Properties predicted by machine learning.

Calculations on Be₂Si₂SbP₃ (space group C2, #5) with ML-r²SCAN yield an effective g33 along the optimum direction of 13 mV m/N. Calculations on Cu2NiTi3O8 (space group P1) with ML-r²SCAN+U and HSE06 yield an effective g33 along the optimum direction of 32 mV m/N.